Estimated by a model fitted to DFT

At the estimated r2SCAN+rVV10 level, Fm-3m TaN(100) grown on P6/mmm VB2(10-11) shows a work of separation of 3.2 J m-2.
At the estimated r2SCAN+rVV10 level, Im-3m W(110) grown on Pm-3m HfIr3(100) shows a work of separation of 6.4 J m-2.